Compound & Theory & Electron Schottky barrier [eV] \\
\hline
Cd(0001) on NaTaO3(001) (orthorhombic perovskite structure) & ML-r2SCAN+rVV10 with HSE06 band edges & 0.1 \\
Zr(0001) bonded to Li$_{3}$PO$_{4}$(110) & ML-r2SCAN+rVV10 with HSE06 band edges & 3.4 \\
TiAl(101) bonded to CaMoO$_{4}$(112) & ML-r2SCAN+rVV10 with HSE06 band edges & 0.5 \\
Pb(111) bonded to Sb$_{2}$O$_{3}$(100) & ML-r2SCAN+rVV10 with HSE06 band edges & 1.1 \\
Co(0001) bonded to LaInO$_{3}$(010) & ML-r2SCAN+rVV10 with HSE06 band edges & 1.8 \\
NiAl(110) bonded to YF$_{3}$(001) & ML-r2SCAN+rVV10 with HSE06 band edges & 3.8 \\
Ce(001) on Si-ended La2SiO5(010) (X1 oxyorthosilicate structure) & ML-r2SCAN+rVV10 with HSE06 band edges & 1.3 \\
NiAl(110) bonded to SrMoO$_{4}$(112) & ML-r2SCAN+rVV10 with HSE06 band edges & 0.8 \\
Au(111) bonded to ZnF$_{2}$(110) & ML-r2SCAN+rVV10 with HSE06 band edges & 1.5 \\
Co(0001) bonded to PbF$_{2}$(111) & ML-r2SCAN+rVV10 with HSE06 band edges & 2.3 \\
TiAl(101) bonded to Sr-terminated SrSnO$_{3}$(010) & ML-r2SCAN+rVV10 with HSE06 band edges & -0.2 \\
Al(111) bonded to LaAlO$_{3}$(11$\bar{2}$0) & ML-r2SCAN+rVV10 with HSE06 band edges & 1.0 \\
Ta(110) on CdF2(111) (fluorite structure) & ML-r2SCAN+rVV10 with HSE06 band edges & 0.2 \\
Al$_{3}$Sc(111) bonded to Hf-terminated SrHfO$_{3}$(010) & ML-r2SCAN+rVV10 with HSE06 band edges & 1.9 \\
Pt(111) on KCl(001) (rock salt structure) & ML-r2SCAN+rVV10 with HSE06 band edges & 3.7 \\
Ni(001) bonded to YAlO$_{3}$(010) & ML-r2SCAN+rVV10 with HSE06 band edges & 4.0 \\
Ca(111) on YPO4(100) (zircon structure) & ML-r2SCAN+rVV10 with HSE06 band edges & 2.2 \\
Sn(100) on Hf-ended SrHfO3(010) (orthorhombic perovskite structure) & ML-r2SCAN+rVV10 with HSE06 band edges & 2.3 \\
Pt$_{3}$Sn(111) bonded to LiGaO$_{2}$(010) & ML-r2SCAN+rVV10 with HSE06 band edges & 2.1 \\
Sn(100) bonded to KCl(001) & ML-r2SCAN+rVV10 with HSE06 band edges & 3.2 \\
Fe(110) bonded to Al-terminated LiAlO$_{2}$(101) & ML-r2SCAN+rVV10 with HSE06 band edges & 3.0 \\
Sb(0001) bonded to ZnO(10$\bar{1}$0) & ML-r2SCAN+rVV10 with HSE06 band edges & 0.4 \\
Bi(0001) bonded to Li$_{3}$PO$_{4}$(110) & ML-r2SCAN+rVV10 with HSE06 band edges & 5.1 \\
Tl(0001) bonded to WO$_{3}$($\bar{1}$01) & ML-r2SCAN+rVV10 with HSE06 band edges & 0.1 \\
CuAu(101) bonded to LaAlO$_{3}$(10$\bar{1}$4) & ML-r2SCAN+rVV10 with HSE06 band edges & 1.8 \\
Pt(001) bonded to NaTaO$_{3}$(001) & ML-r2SCAN+rVV10 with HSE06 band edges & 1.0 \\
Rh(001) bonded to SnO2-terminated BaSnO$_{3}$(001) & ML-r2SCAN+rVV10 with HSE06 band edges & 0.3 \\
Ce(111) bonded to polar orthorhombic hafnia-structured ZrO$_{2}$(210) & ML-r2SCAN+rVV10 with HSE06 band edges & 1.0 \\
Re(0001) bonded to La$_{2}$O$_{3}$(0001) & ML-r2SCAN+rVV10 with HSE06 band edges & 1.9 \\
V(110) bonded to MgF$_{2}$(110) & ML-r2SCAN+rVV10 with HSE06 band edges & 2.6 \\
Cu(001) bonded to β-gallia-structured Ga$_{2}$O$_{3}$(010) & ML-r2SCAN+rVV10 with HSE06 band edges & 1.3 \\